Surrogate-model predictions

Formula  Space group  System  Functional  Remark  (3−/4−) charge transition level above the VBM [eV]
monoclinic hafnium oxide  P2₁/c, No. 14  Ti_{Hf}–K_{Hf} complex  ML-HSE06 hybrid DFT  shallow levels aren't counted  4.75